| formula | space group | theory | result |
|---|---|---|---|
| Al3Ga3HgAu2 | Cmmm, No. 65 | ML-r2SCAN+rVV10 | density of states at the Fermi level with spin-orbit coupling 0.308 per eV per atom |
| La3MgCu3 | Cmcm | ML-r²SCAN | total magnetic moment per atom 0.004 μB/atom |